{"compound": "triclinic Sn₂SbMo₂PO₁₁", "space_group": "P1", "system": "(110) face, from the bulk band edges", "method": "ML-r2SCAN+U", "electron affinity [eV]": 5.43}